C2HN3PbS (#61) was studied in ML-hybrid DFT (HSE06), where its predicted bandgap energy equals 3.27 eV.
IrTi6N4 (#63) was studied in ML-hybrid DFT (HSE06), where its predicted bandgap energy equals 0.00 eV.
CdRa2Ge2O7 (#113) was studied in ML-hybrid DFT (HSE06), where its predicted bandgap energy equals 4.34 eV.
C10H16N4Se3 (P21) was studied in ML-hybrid DFT (HSE06), where its predicted bandgap energy equals 3.06 eV.
Within ML-HSE06+D3, Rb3Sc3NpS8 (R-3m) is found to have a predicted bandgap energy of 2.65 eV.
(C4H4Br2)(C4H4O4) (P-1) was studied in ML-hybrid DFT (HSE06), where its predicted bandgap energy equals 3.99 eV.
CrMn2O4 (#15) was studied in ML-hybrid DFT (HSE06), where its predicted bandgap energy equals 2.67 eV.
Within ML-hybrid DFT (HSE06), Ag4In18Se17 (#87) is found to have a predicted bandgap energy of 0.00 eV.
Mg8Hg3TcTe12 (P1) was studied in ML-DD-RSH-CAM with spin-orbit coupling, where its predicted bandgap energy equals 1.98 eV.
Within ML-DD-RSH-CAM with spin-orbit coupling, In2GeSe5 (#20) is found to have a predicted bandgap energy of 2.23 eV.
Ba7Cd2Zn4Ti4O21 (C2/m) was studied in ML-DD-RSH-CAM with spin-orbit coupling, where its predicted bandgap energy equals 5.00 eV.
Within ML-G0W0 with spin-orbit coupling, Al4Na3K9As6P2 (#72) is found to have a predicted bandgap energy of 2.33 eV.
Within ML-hybrid DFT (HSE06), CaZnNi2F8 (Cmmm) is found to have a predicted bandgap energy of 6.34 eV.
Fe3SrF6 (#14) was studied in ML-hybrid DFT (HSE06), where its predicted bandgap energy equals 2.74 eV.
NaPbSnBrCl4 (P21/c) was studied in ML-hybrid DFT (HSE06), where its predicted bandgap energy equals 3.52 eV.
Within ML-hybrid DFT (HSE06), Rb3Li2U3CuS9 (P-1) is found to have a predicted bandgap energy of 1.91 eV.